Estimates for ideal, clean interfaces

Task: estimate the ML-predicted r2SCAN+rVV10 result for an orthorhombic strontium hafnate (001)/orthorhombic barium magnesium fluoride (010) junction.
Answer: work of separation 1 J m-2

Q: What does ML-predicted r2SCAN+rVV10 give for Pm-3m RuAl(100) on I-4 ZnGa2S4(100) (remark: this method failed a lab check: work of separation)?
A: The work of separation is 2.5 J m-2.

Q: What does ML-predicted r2SCAN+rVV10 give for Pnnm FeAs2(010) on I-42m Ag2ZnSnS4(001)?
A: The work of separation is 0.6 J m-2.

Task: estimate the ML-predicted r2SCAN+rVV10 result for a tetragonal Nb$_5$Te$_4$(110)/orthorhombic dinickel germanide (100) junction.
Answer: work of separation 1.7 J m-2

Task: estimate the ML-predicted r2SCAN+rVV10 result for a cubic LaPb$_3$(110)/tetragonal lanthanum oxytelluride (101) junction (remark: this method failed a lab check: work of separation).
Answer: work of separation 1 J m-2

Task: estimate the ML-predicted r2SCAN+rVV10 result for a tetragonal Nb$_5$Te$_4$(100)/cubic TiRu(111) junction.
Answer: work of separation 2.5 J m-2

Task: estimate the ML-predicted r2SCAN+rVV10 result for P6/mmm HfB2(10-11) on P63/mcm Ta5N6(0001).
Answer: work of separation 3.2 J m-2

Task: estimate the ML-predicted r2SCAN+rVV10 result for a pyrochlore bismuth iridate (100)/tetragonal XeIF$_7$(001) junction (remark: this method failed a lab check: work of separation).
Answer: work of separation 0.6 J m-2

Task: estimate the ML-predicted r2SCAN+rVV10 result for Fm-3m Co(110) on Imma Zn2SnO4(010) [spinel (110)] (remark: this method failed a lab check: work of separation).
Answer: work of separation 2.7 J m-2

Task: estimate the ML-predicted r2SCAN+rVV10 result for a hcp thallium(0001)/tetragonal platinum(II) sulfide (100) junction (remark: this method failed a lab check: work of separation).
Answer: work of separation 1.7 J m-2

Task: estimate the ML-predicted r2SCAN+rVV10 result for a tantalum nitride (11$\bar{2}$0) (P$\bar{6}$2m)/antiperovskite Na$_3$OCl(100) junction (remark: this method failed a lab check: work of separation).
Answer: work of separation 1.3 J m-2

Q: What does ML-predicted r2SCAN+rVV10 give for an orthorhombic InGaN$_2$(010) [wurtzite (10-10)]/trigonal Rb$_2$PtC$_2$(10$\bar{1}$0) junction?
A: The work of separation is 0.9 J m-2.